Calculated results with some random noise added

HfO2 [P21/c], diffusing Ti interstitials in the +2 charge state, monoclinic | approximate r2SCAN (remark: If the spin changes on the way, to 2 unpaired electrons, the barrier in r2SCAN could be as low as 2.66 eV; If the spin changes on the way, to 2 unpaired electrons, the barrier in HSE06 could be as low as 2.61 eV) | migration barrier (along [1 0 1]): 3.34 eV